Ti₂CaO (Cmcm) by ML-r2SCAN → bulk modulus 91 GPa
amorphous hafnium zirconium silicon oxide (Hf₀.₇₆Zr₀.₁₂Si₀.₁₂O₂) by ML-r2SCAN (remark: a learned potential made the glass) → static dielectric constant 17
Hf₂Cu₄Al (P4/mbm), (110) face by ML-r2SCAN → work function 4.2 eV
amorphous ZnGeSnGaOx (Zn:Ge:Sn:Ga = 43:32:17:8) by ML-r²SCAN+rVV10 (remark: a learned potential made the glass) → Young's modulus 92 GPa
BaLu₂Hf₄Te₁₂ (Fdd2) by ML-r²SCAN+rVV10 → shear modulus 17 GPa
Ca₂ZrMn₇Si₂O₂₂ (Pmc2₁) by ML-r²SCAN+U → shear modulus 90 GPa
film of crystalline Ti₃AuN₄ on a-HfO₂, interfacial oxygen 7 nm⁻² by ML-r2SCAN (remark: a learned potential made the glass; this method failed a lab check) → effective work function 5.5 eV
Fm3̄m TmN (100) with a R3̄m Sb₂Te₃ (0001) overlayer by ML-r²SCAN+rVV10 with HSE06 band edges (remark: 4f levels left out) → valence offset (film less substrate) -0.1 eV